Calculated results with some random noise added

{"compound": "elemental silicon (Si)", "system": "Al_Si–Bi_Si center", "method": "approximate HSE06", "Eb (neutral pair from neutral constituents, energy cost of separating the pair) [eV]": 1.97}